Estimated by a model fitted to DFT

* CuAu-I ordered GaInAs2, tellurium–carbon defect pair (TeAs–CIn), compositionally ordered alloy: ML-HSE06 complex binding energy for (C_In-Te_As)[0] from C_In[1+] + Te_As[1+] + 2 e⁻ (energy cost of separating the pair) 0.18 eV
* zinc blende GaP, sodium–indium defect pair (Na_i–In_Ga): ML-estimated HSE06 complex binding energy for Fermi energy at mid-gap (energy cost of separating the pair) 0.08 eV
* Si-I, silicon–hydrogen defect pair (Si_i–H_i): ML-predicted HSE06 complex binding energy for (H_i-Si_i)[1+] from H_i[1+] + Si_i[0] (energy cost of separating the pair) 2.53 eV
* rhombohedral AlLaO3 in R-3c, nickel–phosphorus defect pair (Ni_i–P_La): surrogate HSE06 complex binding energy for neutral defects (energy cost of separating the pair) 1.79 eV
* monoclinic HfO2 in P21/c, Cu on Hf's site next to N on O's site: ML-HSE06 complex binding energy for neutral defects (energy cost of separating the pair) 3.43 eV
* B4 ZnO, fluorine–carbon defect pair (FO–CO): ML-HSE06 complex binding energy for (C_O-F_O)[3+] from C_O[2+] + F_O[1+] (energy cost of separating the pair) -0.68 eV
* rutile SnO2, zirconium–arsenic defect pair (ZrSn–AsO): ML-predicted HSE06 complex binding energy for Fermi energy at mid-gap (energy cost of separating the pair) 0.47 eV
* 2H-WS2, zinc–magnesium defect pair (ZnW–MgW): surrogate HSE06 complex binding energy for (Mg_W-Zn_W)[1-] from Mg_W[1-] + Zn_W[0] (energy cost of separating the pair) 1.07 eV
* α-SnO in P4/nmm, tungsten–chlorine defect pair (WSn–ClO): ML-estimated HSE06 complex binding energy for Fermi energy at mid-gap (energy cost of separating the pair) -0.31 eV
* HfSiO4 in I41/amd, interstitial Cl next to interstitial H: ML-predicted HSE06 complex binding energy for (Cl_i-H_i)[2-] from Cl_i[1-] + H_i[1-] (energy cost of separating the pair) 0.28 eV
* cubic GaSb, vacancy–lanthanum defect pair (VGa–LaGa): ML-estimated HSE06 complex binding energy for (La_Ga-V_Ga)[2-] from La_Ga[0] + V_Ga[2-] (energy cost of separating the pair) 0.42 eV
* cubic InP in F-43m, scandium–phosphorus defect pair (ScIn–PIn): ML-HSE06 complex binding energy for Fermi energy at the conduction band edge (energy cost of separating the pair) 0.15 eV
* alpha-GaN, oxygen–fluorine defect pair (O_i–F_N): ML-HSE06 complex binding energy for neutral defects (energy cost of separating the pair) 4.46 eV
* baddeleyite (ZrO2), zinc–carbon defect pair (ZnZr–CO): surrogate HSE06 complex binding energy for neutral defects (energy cost of separating the pair) 5.88 eV
* 4H-SiC, carbon–barium defect pair (C_i–Ba_C): estimated HSE06 complex binding energy for (Ba_C-C_i)[1-] from Ba_C[1-] + C_i[0] (energy cost of separating the pair) 2.08 eV
* bixbyite In2O3 in Ia-3, Li on In's site next to S on O's site: ML-HSE06 complex binding energy for Fermi level at the host's own trapped hole's level (energy cost of separating the pair) 4.42 eV